ML estimates for materials that may not exist (not calculations):

| compound | space group | system | functional | remark | transition level above valence band (+1/0) [eV] |
|---|---|---|---|---|---|
| Ba<sub>2</sub>MgAs<sub>2</sub> | Cmc2<sub>1</sub> | aluminum substituting for magnesium | ML-r²SCAN+rVV10 with HSE06 band edges | further charges may be stable | 1.46 |